compound, space group, system, functional, result
Rb3BSb2O6, P-3m1, -, ML-r2SCAN+rVV10, mean lattice thermal conductivity with one isotope of each element at 300 K by the Boltzmann equation in r2SCAN 1.60 W/(m K)
Rb2CaCeS4, P2/m, at 300 K, ML-r2SCAN+rVV10, isotopically pure lattice thermal conductivity 3.05 W/(m K)
Cs3TlCe2S6, C2/m, -, ML-r2SCAN+rVV10, mean lattice thermal conductivity with one isotope of each element at 300 K by the Boltzmann equation in r2SCAN 1.02 W/(m K)
TiHfO4, Pnma, temperature: 300, ML-r2SCAN, mean lattice thermal conductivity with one isotope of each element at 300 K by the Boltzmann equation in r2SCAN 5.4 W/(m K)
MgZnSbAs, P2_12_12_1, temperature: 300, ML-r2SCAN, mean lattice thermal conductivity with one isotope of each element at 300 K by the Boltzmann equation in r2SCAN 2.87 W/(m K)
Mg24Ni7FeO32, P2/m, at 300 K, ML-r2SCAN+U, isotopically pure lattice thermal conductivity 21.7 W/(m K)
Cs2KP, P63/mmc, -, ML-r2SCAN+rVV10, mean lattice thermal conductivity with one isotope of each element at 300 K by the Boltzmann equation in r2SCAN 0.63 W/(m K)
Ca3In2As4, C2/c, at 300 K, ML-r2SCAN+rVV10, isotopically pure lattice thermal conductivity 1.17 W/(m K)
Mg3CdPo4, P-43m, -, ML-r2SCAN+rVV10, mean lattice thermal conductivity with one isotope of each element at 300 K by the Boltzmann equation in r2SCAN 3.5 W/(m K)
HfZrGe2O8, I-4m2, at 300 K, ML-r2SCAN, isotopically pure lattice thermal conductivity 12.7 W/(m K)
AgScS2, C2/m, -, ML-r2SCAN, mean lattice thermal conductivity with one isotope of each element at 300 K by the Boltzmann equation in r2SCAN 1.69 W/(m K)
Ta9Ir8RhGa2Ge7, I-4m2, temperature: 300, ML-r2SCAN, mean lattice thermal conductivity with one isotope of each element at 300 K by the Boltzmann equation in r2SCAN 24.6 W/(m K)